# Machine-learning estimates (not first-principles results)

Formula	Space group	Case	Functional	Remark	Result
hexagonal GeN2O2Y2	P63/mmc	-	ML-HSE06 hybrid DFT	-	electronic dielectric constant 4.52
rhombohedral Al12O24Se2Sr7Zn	R3m	(10-17) face	ML-r2SCAN meta-GGA	-	E_vac − E_VBM 4.24 eV
cubic CsBr(110)/cubic Ge(110) junction, fit 2	-	-	ML-r2SCAN+rVV10 with HSE06 band edges	-	barrier height for holes going from CsBr to Ge -3.08 eV
BaPa2S6	P-31m	-	ML-r2SCAN meta-GGA	-	static relative permittivity 15.0
monolayer PtS2 on a Re(10-10) electrode	-	-	ML-r2SCAN+rVV10	-	energy per unit area to separate the interface into unrelaxed slabs 4.49 J/m2
trigonal HfS2(0001)/trigonal Hf2N2S(01-11) junction	-	-	ML-r2SCAN+rVV10 with HSE06 band edges	-	barrier height for holes going from HfS2 to Hf2N2S -1.36 eV
Zr in hcp Co at 600 K	-	-	ML-r2SCAN meta-GGA	-	grain boundary segregation free energy -0.90 eV
monoclinic Br2CdCl4KPbRb	P21/m	(10-2) face	ML-r2SCAN+rVV10	-	surface energy per unit area 0.26 J/m2
K9Rb6Te5Se10Cl5	Ibca	-	ML-r2SCAN+rVV10	-	E_form -1.34 eV atom⁻¹
interface between RuAl(110) and CoSi2(111)	-	-	ML-r2SCAN+rVV10	this method failed a lab check	interfacial cleavage energy 3.92 J/m2
rhombohedral Nb8TiY3	R3m	-	ML-r2SCAN meta-GGA	-	estimated Eg 0.00 eV
non-crystalline Zn0.6Ga0.35Y0.05O1.2	-	-	ML-r2SCAN meta-GGA	a learned potential made the glass	static dielectric constant 12.5
orthorhombic CdCsF7Zr	Cmcm	(130) face, from the bulk band edges	ML-HSE06 hybrid DFT	-	E_vac − E_VBM 9.95 eV
orthorhombic Co2LiO6V	Cmc21	-	ML-r2SCAN+U	-	G 66 GPa
KTb2ScW2O11	R-3m	-	ML-HSE06 hybrid DFT	-	electronic dielectric constant 3.98
YOF	R-3m	O vacancy	ML-DD-RSH-CAM	further charges may be stable	(+1/0) level relative to the valence band maximum 6.06 eV